Estimated by a model fitted to DFT

crystal  functional  remark  work of separation [J m⁻²]
CaMoO4(112) covered by Zr(0001)  estimated r²SCAN+rVV10  this method failed a lab check: a work of adhesion's change between two substrates  2.7
W2C(111) grown on trigonal SiO2(10-10)  estimated r²SCAN+rVV10  this method failed a lab check: work of separation  2.78
Pnma La2TiO5(100) on Fm-3m AgCl(110)  estimated r²SCAN+rVV10  -  1.35
Lu(0001) grown on BaI2(001)  estimated r²SCAN+rVV10  this method failed a lab check: work of separation  0.88
Nb3Au(110) grown on SrMnO3(110)  estimated r²SCAN+rVV10  this method failed a lab check: work of separation  3.9
Pnma Ru2Si(010) on Pm-3m PdCu3(110)  estimated r²SCAN+rVV10  -  3.53
Ta2O5(111) covered by Sr(111)  estimated r²SCAN+rVV10  this method failed a lab check: a work of adhesion's change between two substrates  1.57
P63/mmc Os(0001) on Fm-3m LaBi(100)  estimated r²SCAN+rVV10  -  2.49
Nd(0001) grown on ScPt3(111)  estimated r²SCAN+rVV10  -  3.45
BaPdS2(110) grown on orthorhombic BaTiO3(010)  estimated r²SCAN+rVV10  -  0.67
Nb5Si3(100) grown on Ca2Si(011)  estimated r²SCAN+rVV10  this method failed a lab check: work of separation  1.98
HfSi2(111) covered by Ce(111)  estimated r²SCAN+rVV10  this method has passed no lab check, and failed one on pairs that react  3.06
I4/mmm Ca4As2O(101) on P42/mnm MgF2(101)  estimated r²SCAN+rVV10  -  0.95
SnO2(100) grown on CaO2(001)  estimated r²SCAN+rVV10  -  0.77
TbTe(100) grown on Ir3Si(001)  estimated r²SCAN+rVV10  -  2.88
BaO2(001) grown on CaHCl(001)  estimated r²SCAN+rVV10  -  0.46